Estimates, from a fitted model

# ML-estimated thermal conductivity [W/(m K)]; ML-estimated rigidity modulus [GPa]; ML-estimated formation enthalpy [eV per atom]; ML-estimated Young's modulus [GPa]
Cr3O4 = 12 110 -2.34 275
AlSnTe3 = 0.67 14 -0.37 35.2
Zr3Co3Sb4 = 6.1 77 -0.70 196
Cl2Xe = 1.5 4.4 -0.16 11.4
Cs3MgZn12SnP11 = 1.4 29 -0.47 73
monoclinic KAg3S2 (C2/m) = 0.46 14 -0.50 36.9
La3Mg0.5Ge0.7Si0.3S7 = 1.1 29 -1.94 76
Nd8Cd4Ge7Se24S6 = 0.70 23 -1.19 58
TeN2Cl6F4 = 0.9 4.3 -0.57 11.2
Ca2Ni2As3 = 13 35 -0.80 92
HfH2C2O6 (C2/c) = 2.8 25 -1.87 64
Tb2Zr2TeO9 = 1.6 61 -3.26 156
YbFe4O12 = 4.3 46 -1.51 116
Sr2Rh3S2 = 12 41 -1.10 106
Yb3In6Ga5O21 = 7.1 68 -2.46 187
SrBaSiO4 = 1.9 45 -3.40 110
CuBiO2 = 2.1 26 -1.00 68
La2Mo3O9 = 3.4 66 -2.73 169
CsSr3Ni3Bi6 = 5.7 17 -0.52 43.7
C4F6Pd (P-1) = 2.3 5.6 -1.13 14.3
Be3NiSe4 = 5.2 34 -0.73 89
AgNdSe2 = 0.9 24 -1.40 63
IH5 = 1.9 3.0 0.14 7.5
TlS1.9SbO0.1 = 0.68 10 -0.37 25.3